Predictions of a model fitted to DFT for possibly hypothetical materials (not calculations).

With ML-r²SCAN+rVV10, we obtain for ZrTeO [Pnma, #62] a formation energy from the elements of -2.32 eV per atom. With ML-r2SCAN meta-GGA, we obtain for La$_5$CoIn$_2$ [R-3, #148] a formation energy from the elements of -0.32 eV per atom. With ML-r2SCAN meta-GGA, we obtain for Hf$_2$CSnO$_8$ [P2, #3] a formation energy from the elements of -2.65 eV per atom. Calculations on CoCu$_3$S$_2$ [P-3m1, #164] with ML-r2SCAN meta-GGA yield a formation energy from the elements of -0.13 eV per atom.